Machine-learning estimates, not calculations

| Formula | Space group | System | Method | Remark | Result |
|---|---|---|---|---|---|
| α-aluminium oxide | - | Mn–Mo defect pair (Mnᵢ–Mo_{Al}) | ML-predicted HSE06 | shallow levels aren't counted | (0/+1) CTL above the VBM 5.1 eV |
| monoclinic hafnium dioxide | No. 14 | Fe–vacancy defect pair (Feᵢ–V_{O}) | ML-estimated HSE06 | - | E_b (V_{O}• + Feᵢ× -> (V_{O}-Feᵢ)•, energy cost of separating the pair) 1.01 eV |
| 4H-SiC | P63mc | F on C's site next to F on C's site | estimated HSE06 | - | E_b (F_{C}′ + F_{C}× -> (F_{C}-F_{C})′, energy cost of separating the pair) 2.27 eV |